Estimated by a model fitted to DFT

compound; space group; system; method; remark; result
SiC; P63mc; Co migration by the interstitial mechanism, 4H, charge +3; surrogate DFT-r2SCAN; -; migration barrier 3.01 eV
monoclinic HfO2; P2_1/c; Nb_Hf-Mn_i complex; surrogate DFT-HSE06; shallow levels aren't counted; transition level ε(+2/+1) measured from the VBM 3.14 eV